Surrogate-model predictions for known or invented materials (not simulated directly)

Pd [Fm-3m], dilute Ag solute
functional: ML-r2SCAN
heat of solution from its element: 0.0 eV

NiAl on InGaAs2(110)
functional: ML-r2SCAN
interface energy: 1.3 J/m²